formula  space group  theory  predicted minimum direct band gap [eV]
SrCa2SbAs  P4mm  ML-r2SCAN+rVV10  1.91